Task: estimate the ML-r²SCAN with HSE06's shift result for amorphous Hf₁₄.₂P₁₀.₁Ti₇.₃O₆₈.₄ (remark: a learned potential made the glass; this method failed a lab check).
Answer: refractive index n at λ = 633 nm 1.927

Q: What does ML-r²SCAN with HSE06's shift give for amorphous Al83Ba14Ti3 oxide (remark: a learned potential made the glass; this method failed a lab check)?
A: The refractive index n at λ = 633 nm is 1.691.

Q: What does ML-r²SCAN with HSE06's shift give for amorphous Zn₂₇.₁Sn₈.₃In₆.₁Ga₂.₂O₅₆.₂ (remark: a learned potential made the glass; this method failed a lab check)?
A: The refractive index n at λ = 633 nm is 2.083.

Q: What does ML-r²SCAN with HSE06's shift give for amorphous Ti₁₀.₇Ta₁₀.₄Nb₆.₁Zr₃.₄O₆₉.₄ (remark: a learned potential made the glass; this method failed a lab check)?
A: The refractive index n at λ = 633 nm is 2.225.

Q: What does ML-r²SCAN with HSE06's shift give for Ta-Sr-O glass (cation ratio Ta:Sr = 76:24) (remark: a learned potential made the glass; this method failed a lab check)?
A: The refractive index n at λ = 633 nm is 2.002.

Task: estimate the ML-r²SCAN with HSE06's shift result for amorphous Hf₂₆.₂Ta₆.₁O₆₇.₇ (remark: a learned potential made the glass; this method failed a lab check).
Answer: refractive index n at λ = 633 nm 2.111

Q: What does ML-r²SCAN with HSE06's shift give for amorphous Al₂₁.₉La₁₂.₅Zr₄.₇O₆₀.₉ (remark: a learned potential made the glass; this method failed a lab check)?
A: The refractive index n at λ = 633 nm is 1.875.

Task: estimate the ML-r²SCAN with HSE06's shift result for amorphous tantalum-hydrogen (91 at.% Ta and 9 at.% H, ρ = 2.196 g/cm³) (remark: a learned potential made the glass; this method failed a lab check).
Answer: refractive index n at λ = 633 nm 2.65

Q: What does ML-r²SCAN with HSE06's shift give for amorphous Hf₂₄.₇Ti₆.₁Al₃O₆₆.₂ (remark: a learned potential made the glass; this method failed a lab check)?
A: The refractive index n at λ = 633 nm is 2.120.

Task: estimate the ML-r²SCAN with HSE06's shift result for zinc aluminum indium oxide glass (Zn0.41Al0.33In0.26O1.295) (remark: a learned potential made the glass; this method failed a lab check).
Answer: refractive index n at λ = 633 nm 1.913

Q: What does ML-r²SCAN with HSE06's shift give for amorphous Si:H (37 at.% H, ρ = 2.145 g/cm³) (remark: a learned potential made the glass; this method failed a lab check)?
A: The refractive index n at λ = 633 nm is 3.56.

Q: What does ML-r²SCAN with HSE06's shift give for amorphous Si62Ba32Ca6 oxynitride with 53% N (remark: a learned potential made the glass; this method failed a lab check)?
A: The refractive index n at λ = 633 nm is 1.878.

Task: estimate the ML-r²SCAN with HSE06's shift result for amorphous B66La34 oxynitride with 50% N (remark: a learned potential made the glass; this method failed a lab check).
Answer: refractive index n at λ = 633 nm 2.007

Q: What does ML-r²SCAN with HSE06's shift give for amorphous Ti₂₆.₅Ta₅.₈O₆₇.₆ (remark: a learned potential made the glass; this method failed a lab check)?
A: The refractive index n at λ = 633 nm is 2.379.

Q: What does ML-r²SCAN with HSE06's shift give for amorphous Si₂₂.₈Ti₁₁.₂O₆₂N₄ (remark: a learned potential made the glass; this method failed a lab check)?
A: The refractive index n at λ = 633 nm is 1.739.

Task: estimate the ML-r²SCAN with HSE06's shift result for amorphous Ti₂₇.₇Y₉.₇O₄₇.₅N₁₅ (remark: a learned potential made the glass; this method failed a lab check).
Answer: refractive index n at λ = 633 nm 2.489